Estimated by a model fitted to DFT

Q: What does ML-r²SCAN give for vacancy-assisted diffusion of substitutional tellurium on germanium sites in Ge (singly positive)?
A: The migration barrier is 1.27 eV.

Task: estimate the ML-estimated r²SCAN result for Se migration by the interstitial mechanism in GaP in F-43m (zinc-blende, charge 0).
Answer: migration barrier 1.05 eV

Q: What does surrogate r²SCAN give for interstitial zirconium ($\mathrm{Zr_{i}}$) diffusion in cubic C in No. 227 (diamond-cubic, doubly positive)?
A: The migration barrier is 2.65 eV.

Task: estimate the ML-estimated HSE06 result for interstitial cobalt ($\mathrm{Co_{i}}$) diffusion in cubic SiC in No. 216 (3C, net charge 0).
Answer: migration barrier 1.77 eV

Task: estimate the ML-estimated r²SCAN result for interstitial bromine ($\mathrm{Br_{i}}$) diffusion in cubic ZnS in No. 216 (zinc-blende, triply positive).
Answer: migration barrier 1.03 eV

Q: What does ML-r²SCAN give for interstitial niobium ($\mathrm{Nb_{i}}$) diffusion in GaN (doubly positive)?
A: The migration barrier is 1.44 eV.

Q: What does ML-estimated r²SCAN give for interstitial iron ($\mathrm{Fe_{i}}$) diffusion in ZnO (singly positive)?
A: The migration barrier is 0.47 eV.

Task: estimate the ML-predicted r²SCAN result for Ge migration by the interstitial mechanism in ZrO2 in P42/nmc (tetragonal, charge -2).
Answer: migration barrier 1.11 eV

Q: What does ML-predicted r²SCAN give for interstitial tungsten ($\mathrm{W_{i}}$) diffusion in tetragonal TiO$_2$ in No. 136 (rutile, doubly positive)?
A: The migration barrier is 1.6 eV.

Q: What does ML-predicted HSE06 give for W migration by the interstitial mechanism in SnO in P4/nmm (tetragonal, charge +6)?
A: The migration barrier is 1.6 eV.

Q: What does ML-estimated r²SCAN give for interstitial platinum ($\mathrm{Pt_{i}}$) diffusion in hexagonal Si$_3$N$_4$ in No. 176 (β-phase, doubly positive)?
A: The migration barrier is 0.71 eV.

Q: What does ML-predicted r²SCAN give for interstitial platinum ($\mathrm{Pt_{i}}$) diffusion in tetragonal SnO$_2$ in No. 136 (rutile, net charge 0)?
A: The migration barrier is 0.79 eV.